Machine-learning estimates, not calculations

zinc-blende AlAs, complex of a Ge_Al substitution and a missing As atom / ML-predicted HSE06 (remark: shallow levels aren't counted) / transition level above valence band (0/-1) 1.73 eV
SiC in F-43m, -1 state of interstitial I atoms, 3C / ML-predicted HSE06 / migration enthalpy 1.47 eV
quartz (SiO2) in P3221, Al on Si's site next to interstitial H / ML-predicted HSE06 (remark: shallow levels aren't counted) / 0/-2 level, VBM-referenced 6.41 eV
wurtzite AlN, substitutional Sn on the Al site with As at a site normally held by N as its nearest neighbour / surrogate HSE06 (remark: shallow levels aren't counted) / ε(+1/-1) referenced to the valence band edge 4.29 eV
Si in Fd-3m, Se interstitial [+2], diamond-cubic / ML-predicted r2SCAN / migration barrier 1.45 eV
tetragonal SnO, carbon at an oxygen site paired with a Lu_Sn substitution / ML-HSE06 / binding energy, neutral complex from neutral partners 0.46 eV
monoclinic HfO2, nearest-neighbor pair of N substituting for O and Lu on the Hf site / ML-predicted HSE06 / fixed-charge binding energy (q = +4) 1.4 eV
WS2 in P63/mmc, interstitially diffusing Te in the -2 charge state, bulk 2H / ML-r2SCAN / kinetic barrier to long-range diffusion 1.28 eV
wurtzite GaN, single Hf atom replacing Ga with B occupying one Ga site as its nearest neighbour / estimated HSE06 / association energy for B_Ga(0) + Hf_Ga(+1) → B_Ga–Hf_Ga(+1) 0.16 eV
alpha-BeO, C_O substitution next to a Li_i interstitial / estimated HSE06 / binding energy, neutral complex from neutral partners 6.18 eV
zinc-blende GaAs in F-43m, F atom at an interstitial site beside Zr at a Ga site / surrogate HSE06 / complex binding energy, Zr_Ga(+1) + F_i(-1) → Zr_Ga–F_i(0) 0.68 eV
rutile TiO2 in P42/mnm, single K interstitial paired with As substituting for Ti at nearest-neighbour distance / ML-HSE06 / binding energy with the Fermi level at the host's own trapped hole's level 0.11 eV
α-Al2O3, vacancy-assisted W on Al sites (with V_Al), q = -2 / estimated r2SCAN / long-range migration barrier 2.94 eV
TaC in Fm-3m, Ni_Ta bound to a nearest-neighbour Ta vacancy, rock-salt / ML-predicted r2SCAN / diffusion barrier 4.08 eV
monoclinic ZrO2, substitutional Ca on the Zr sublattice next to an O interstitial / ML-HSE06 (remark: shallow levels aren't counted) / transition level below conduction band (0/-2) 3.51 eV
cubic In2O3, nearest-neighbour pair of a single W atom replacing In and Be occupying one In site / estimated HSE06 / equilibrium binding energy at the host's own trapped hole's level -0.32 eV
wurtzite ZnO in P63mc, I-on-O substitution directly beside Ca at a site normally held by Zn / ML-estimated HSE06 / binding energy of the neutral pair 0.01 eV
zinc-blende InP, complex of C replacing a P atom and a P_i interstitial / ML-HSE06 (remark: shallow levels aren't counted) / ε(+2/0) above the valence band maximum 0.68 eV
rutile GeO2, nearest-neighbour pair of Li occupying one Ge site and one P atom in place of a host Ge atom / ML-predicted HSE06 (remark: shallow levels aren't counted) / 0/-1 ionization level above the VBM 1.13 eV
diamond-cubic Ge in Fd-3m, Mn atom at an interstitial site beside P substituting for Ge / surrogate HSE06 (remark: shallow levels aren't counted) / thermodynamic charge transition level (+1/0) from the valence band 0.61 eV
h-BN in P63/mmc, S on N's site next to interstitial Na / estimated HSE06 / binding energy of the complex formed via S_N(0) + Na_i(0) → S_N–Na_i(0) 2 eV
rutile SnO2, extra, interstitial Cr atom beside C on the Sn site / ML-HSE06 / energy gain upon C_Sn(0) + Cr_i(+3) → C_Sn–Cr_i(+3) 1.87 eV
molybdenite (MoS2) in P63/mmc, Cl occupying one S site adjacent to Br on the S sublattice / estimated HSE06 / complex binding energy with E_F at mid-gap -0.14 eV
hafnon, HfSiO4, Se_i with charge 0 / surrogate r2SCAN / activation energy for migration 0.49 eV
monoclinic Ga2O3, 1NN complex of N substituting for O with one W atom in place of a host Ga atom / ML-predicted HSE06 / binding energy evaluated at the host's own trapped hole's level -3.25 eV
zinc-blende SiGe in F-43m, O on Ge's site next to a vacancy of Si, an ordered alloy / ML-predicted HSE06 / binding energy (positive if they attract) (between neutral defects) 2.78 eV
HfZrO4 in Pc, C on the Zr site paired with a La atom occupying a Hf site, an ordered alloy / ML-estimated HSE06 (remark: shallow levels aren't counted) / charge transition level (0/-1) below the conduction band minimum 4.42 eV
GaP in F-43m, N(i) in charge state +1, zinc-blende / ML-HSE06 / migration barrier 1.64 eV
hexagonal La2O3, Li on the La sublattice in the first coordination shell of the C interstitial / ML-predicted HSE06 / charge-neutral pair binding energy 5.61 eV